Calculated results with some random noise added

Compound, System, Method, "Complex binding energy, Ga_Mg(-1) + Sc_Mg(0) → Ga_Mg–Sc_Mg(-1) [eV]"
rock-salt MgO, Sc occupying one Mg site adjacent to one Ga atom in place of a host Mg atom, approximate HSE06, 0.56